Machine-learning estimates for possibly hypothetical materials (not first-principles results)

Formula, Functional, Remark, Predicted Tauc band gap [eV]
a-Si0.79W0.21O2.21, ML-r2SCAN with HSE06's shift, a learned potential made the glass; this method failed a lab check, 4.71